Surrogate-model predictions

| formula | method | remark | interfacial work of separation [J/m^2] |
|---|---|---|---|
| Sb2Te(0001) [P-3m1]/Ru(10-10) [P63/mmc] stack | surrogate r2SCAN+rVV10 | - | 2.44 |
| Fm-3m TaN(100) on Fm-3m TbTe(100) | surrogate r2SCAN+rVV10 | - | 1.25 |
| Nb5B6(010) [Cmmm]/ScVO4(100) [I41/amd] stack | surrogate r2SCAN+rVV10 | this method failed a lab check: work of separation | 2.56 |
| PbS(100) [Fm-3m]/Ga4GeO8(001) [C2/m] stack | surrogate r2SCAN+rVV10 | - | 0.76 |